Estimates, from a fitted model

Columns: ML-estimated C_33 [GPa]; ML-estimated formation energy [eV/atom]; ML-estimated Youngs modulus [gigapascals]
Ca2Se4Sn | 80, -1.4, 42
Si3Zr | 259, -0.56, 230
Ti0.8Sc0.2 | 165, -0.04, 110
As5Cr4 | 184, -0.30, 150
K2MnO6S2 | 66, -1.9, 48
Ca0.01Y0.99 | 75, -0.08, 62
Rh5Si3 | 333, -0.79, 220
TiB1.82Mn0.15 | 446, -1.0, 490